Neural-network predictions for known or invented materials:

single-layer GaSe/W(111)
functional: ML-r²SCAN+rVV10
unrelaxed work of adhesion: 3.7 J/m²

single-layer MoS2/CoSi2(110)
functional: ML-r²SCAN+rVV10
unrelaxed work of adhesion: 0.7 J/m²

single-layer ZrSe2/Zn(0001)
functional: ML-r²SCAN+rVV10
unrelaxed work of adhesion: 0.6 J/m²

single-layer MoSSe (S side down)/Ni(100)
functional: ML-r²SCAN+rVV10
unrelaxed work of adhesion: 1.8 J/m²

single-layer TiS3/Pt(110)
functional: ML-r²SCAN+rVV10
unrelaxed work of adhesion: 2.1 J/m²

single-layer SnO/Au(110)
functional: ML-r²SCAN+rVV10
unrelaxed work of adhesion: 1.2 J/m²

monolayer BiOBr on VTe2
functional: ML-r²SCAN+rVV10
unrelaxed work of adhesion: 0.2 J/m²

single-layer InSe/graphite
functional: ML-r²SCAN+rVV10
unrelaxed work of adhesion: 0.3 J/m²

single-layer GeS/AuAl2(111)
functional: ML-r²SCAN+rVV10
unrelaxed work of adhesion: 1.2 J/m²

single-layer Bi2Te3/HfN(100)
functional: ML-r²SCAN+rVV10
unrelaxed work of adhesion: 1.4 J/m²

single-layer WSSe (Se side down)/RuAl(110)
functional: ML-r²SCAN+rVV10
unrelaxed work of adhesion: 1.1 J/m²

single-layer GeS/Co(0001)
functional: ML-r²SCAN+rVV10
unrelaxed work of adhesion: 2.5 J/m²

single-layer ZrSe2/Ti(0001)
functional: ML-r²SCAN+rVV10
unrelaxed work of adhesion: 2.6 J/m²

single-layer α-In2Se3 (octahedral In down)/Ag(111)
functional: ML-r²SCAN+rVV10
unrelaxed work of adhesion: 0.9 J/m²

single-layer α-In2Se3 (tetrahedral In down)/Ir(100)
functional: ML-r²SCAN+rVV10
unrelaxed work of adhesion: 2.9 J/m²

monolayer BiOBr on TiTe2
functional: ML-r²SCAN+rVV10
unrelaxed work of adhesion: 0.2 J/m²

monolayer ZrSe2 on Co(10-10)
functional: ML-r²SCAN+rVV10
unrelaxed work of adhesion: 1.3 J/m²

single-layer WSSe (Se side down)/Rh(111)
functional: ML-r²SCAN+rVV10
unrelaxed work of adhesion: 1.2 J/m²

single-layer PdS2/Bi(01-12)
functional: ML-r²SCAN+rVV10
unrelaxed work of adhesion: 0.4 J/m²

single-layer SnSe2/Pt(110)
functional: ML-r²SCAN+rVV10
unrelaxed work of adhesion: 2.6 J/m²

single-layer MoSSe (S side down)/Ga(010)
functional: ML-r²SCAN+rVV10
unrelaxed work of adhesion: 0.5 J/m²

monolayer PtSe2 on TaSe2
functional: ML-r²SCAN+rVV10
unrelaxed work of adhesion: 0.3 J/m²

single-layer BiOI/As(0001)
functional: ML-r²SCAN+rVV10
unrelaxed work of adhesion: 0.2 J/m²

single-layer PtSe2/VS2
functional: ML-r²SCAN+rVV10
unrelaxed work of adhesion: 0.3 J/m²